Estimates for ideal, clean interfaces

According to ML-estimated r2SCAN+rVV10, HfRu (100) on an OsAl$_2$ (001) substrate (remark: this method failed a lab check: work of separation) has a W$_{sep}$ of 6.2 J/m2.
At the ML-estimated r2SCAN+rVV10 level, ScB$_{12}$ (110) on an InSb (110) substrate (remark: this method failed a lab check: work of separation) shows a W$_{sep}$ of 1.6 J/m2.
At the ML-estimated r2SCAN+rVV10 level, SiO$_2$ (101) (I-42d) on a ZnGeO$_3$ (0001) substrate shows a W$_{sep}$ of 0.9 J/m2.
At the ML-estimated r2SCAN+rVV10 level, Zn (10-10) on a BeO (0001)B substrate (remark: this method failed a lab check: work of separation) shows a W$_{sep}$ of 0.9 J/m2.